Estimates for ideal, clean interfaces

According to estimated r2SCAN+rVV10, a film of Cmcm Zr3AlN(001) on F-43m CdS(110) (remark: this method failed a lab check: work of separation) has a work of separation of 2.05 J/m². According to estimated r2SCAN+rVV10, a film of Fm-3m LaSe(100) on P42/mnm RuO2(100) has a work of separation of 3.24 J/m². According to estimated r2SCAN+rVV10, a film of Immm CsO(010) on P63mc CdSe(0001)A has a work of separation of 0.64 J/m². According to estimated r2SCAN+rVV10, a film of Fm-3m YSb(100) on Fd-3m LuIr2(111) has a work of separation of 2.62 J/m². According to estimated r2SCAN+rVV10, a film of Fm-3m NiSi2(110) on Fm-3m ZrB12(100) has a work of separation of 2.46 J/m². At the estimated r2SCAN+rVV10 level, a film of F-43m AlSb(110) on R3c BiAlO3(11-20) shows a work of separation of 1.54 J/m². According to estimated r2SCAN+rVV10, a film of P4/mbm Mo3B2(110) on Fm-3m ThP(100) has a work of separation of 2.83 J/m². According to estimated r2SCAN+rVV10, a film of Re(0001) on Al-terminated V2AlC(0001) (211 MAX type) (remark: this method has passed no lab check, and failed one on pairs that react) has a work of separation of 4.32 J/m². At the estimated r2SCAN+rVV10 level, a film of Fm-3m Co(100) on C2/c CaGa4O7(110) (remark: this method failed a lab check: work of separation) shows a work of separation of 1.65 J/m². At the estimated r2SCAN+rVV10 level, a film of In(101) on MgF2(101) (rutile type) (remark: this method failed a lab check: a work of adhesion's change between two substrates) shows a work of separation of 0.29 J/m². According to estimated r2SCAN+rVV10, P-3m1 Ag2F(01-11) on P42/mnm IrO2(100) has a work of separation of 1.91 J/m². At the estimated r2SCAN+rVV10 level, a film of I4/m Ti4O5(101) on Fm-3m Co2MnSi(211) shows a work of separation of 3.5 J/m². At the estimated r2SCAN+rVV10 level, a film of Cmcm TaB(010) on Cmcm SrSn(010) shows a work of separation of 1.76 J/m². At the estimated r2SCAN+rVV10 level, a film of I4/mmm In(101) on Pbcn FeAl3Si2(110) shows a work of separation of 1.47 J/m². At the estimated r2SCAN+rVV10 level, Cmcm ScGe(001) on P-3m1 La2O2S(0001) (remark: this method failed a lab check: work of separation) shows a work of separation of 1.31 J/m². According to estimated r2SCAN+rVV10, R-3c LaAlO3(11-20) on P2/c InNbO4(110) has a work of separation of 2.17 J/m². According to estimated r2SCAN+rVV10, a film of P63/mmc NbSe2(0001) on Pm-3n Nb3Pt(111) has a work of separation of 2.43 J/m². According to estimated r2SCAN+rVV10, a film of Fm-3m Pb(111) on Fm-3m K2PdCl6(111) (remark: this method failed a lab check: work of separation) has a work of separation of 0.72 J/m². According to estimated r2SCAN+rVV10, P63/mmc Zr2InN(0001) on Pnma SrSnO3(001) (remark: this method failed a lab check: work of separation) has a work of separation of 4.53 J/m². At the estimated r2SCAN+rVV10 level, a film of R-3m Ba3Nb2O8(0001) on P-3m1 Ba5Nb4O15(0001) shows a work of separation of 1.62 J/m². At the estimated r2SCAN+rVV10 level, a film of I-42d SiO2(100) on Fm-3m Rb2PtCl6(100) shows a work of separation of 0.33 J/m². According to estimated r2SCAN+rVV10, a film of P6/mmm NbB2(10-11) on P42/mnm V8N(100) has a work of separation of 5.71 J/m². According to estimated r2SCAN+rVV10, Ga(010) on Si-ended Mo5Si3(110) (W5Si3 structure) (remark: this method has passed no lab check, and failed one on pairs that react) has a work of separation of 1.96 J/m². According to estimated r2SCAN+rVV10, a film of Im-3m Cr(111) on Fm-3m ScSb(100) has a work of separation of 2.06 J/m². At the estimated r2SCAN+rVV10 level, a film of I4/mcm Ta2Ni(110) on P4/mmm Ca3BN3(110) (remark: this method failed a lab check: work of separation) shows a work of separation of 3.17 J/m². At the estimated r2SCAN+rVV10 level, a film of Y(0001) on Sc-terminated ScB2(0001) (aluminium diboride type) (remark: this method has passed no lab check, and failed one on pairs that react) shows a work of separation of 2.37 J/m². At the estimated r2SCAN+rVV10 level, a film of Hf(0001) on ZnO(11−20) (wurtzite type) (remark: this method failed a lab check: a work of adhesion's change between two substrates) shows a work of separation of 3.84 J/m². At the estimated r2SCAN+rVV10 level, P4/nmm CuMnAs(100) on R-3m RbPrSe2(0001) (remark: this method failed a lab check: work of separation) shows a work of separation of 0.34 J/m². According to estimated r2SCAN+rVV10, P63/mcm Zr5Si3(10-11) on R-3m RbSmS2(10-14) (remark: this method failed a lab check: work of separation) has a work of separation of 1.56 J/m². At the estimated r2SCAN+rVV10 level, a film of Pnma LaBO3(011) on Fdd2 PtF4(100) shows a work of separation of 1.01 J/m². At the estimated r2SCAN+rVV10 level, Pm-3m NdHg(100) on P63/mmc TaS2(0001) shows a work of separation of 2.51 J/m². According to estimated r2SCAN+rVV10, I41md TaP(001) on P63/mmc Ti(10-10) has a work of separation of 5.01 J/m².